Estimates from a network trained on simulations for real and hypothetical materials.

Calculations on PrLuO₂I₂ (Cm) with ML-GW (G0W0@r2SCAN) (remark: 4f levels left out) yield a predicted band gap of 5.19 eV.
Calculations on K₂YNb₅O₁₅ (P321) with ML-HSE yield a predicted band gap of 3.99 eV.
With ML-HSE06+D3, we obtain for Rh2GeTe2 (P-3m1) a predicted band gap of 0.00 eV.
With ML-GW (G0W0@r2SCAN), we obtain for Ba₉Sr₂BeGe₁₄O₄₀ (C2) a predicted band gap of 6.02 eV.
With ML-HSE, we obtain for GdSc₃(BO₃)₄ (R32) a predicted band gap of 6.49 eV.
Calculations on Fr₃Ca₂Zn₂CoH₁₄ (P1) with ML-HSE yield a predicted band gap of 3.95 eV.
Calculations on C₆H₁₁O₅As (P1) with ML-HSE yield a predicted band gap of 6.13 eV.
With ML-HSE, we obtain for CsGd₂F₇ (Cmmm) a predicted band gap of 8.66 eV.
Calculations on Y₃FeSi₂ (Pnma) with ML-HSE yield a predicted band gap of 0.00 eV.
Calculations on Cu₂Te₅Pt₃Cl₁₂F₁₈ (Pnma) with ML-HSE yield a predicted band gap of 2.79 eV.
With ML-HSE, we obtain for Na10N3At (P-6m2) a predicted band gap of 0.82 eV.
Calculations on Y4N2S3 (Pnnm) with ML-GW (G0W0@r2SCAN) yield a predicted band gap of 2.72 eV.
Calculations on LiMn(SO₄)₂ (C2/m) with ML-HSE yield a predicted band gap of 2.99 eV.
Calculations on Fr₂PoBr₆ (P1̄) with ML-HSE yield a predicted band gap of 3.23 eV.
With ML-HSE, we obtain for Ba₄BiZr₂SbO₁₂ (R3) a predicted band gap of 4.29 eV.
Calculations on Sr₄Ca₄Ni₉Ru₃ (P6̄2m) with ML-HSE yield a predicted band gap of 0.00 eV.
With ML-HSE, we obtain for LiCdPO4 (C2) a predicted band gap of 4.93 eV.
Calculations on HgSb₂F₁₂ (P1̄) with ML-HSE yield a predicted band gap of 5.18 eV.
Calculations on Sr₂CoSbO₆ (P2₁/c) with ML-HSE yield a predicted band gap of 2.85 eV.
With ML-HSE, we obtain for NaTlTe₂As₂ (R3̄) a predicted band gap of 1.05 eV.
Calculations on Co₄Ge₃Se₅ (R3c) with ML-HSE yield a predicted band gap of 0.29 eV.
With ML-HSE, we obtain for Fr₂RbGaF₆ (Fm3̄m) a predicted band gap of 8.05 eV.
With ML-HSE, we obtain for Te₅H₅BiOS (Pna2₁) a predicted band gap of 1.43 eV.
Calculations on Rb₃LiPu₂Se₆ (C2/m) with ML-HSE yield a predicted band gap of 1.27 eV.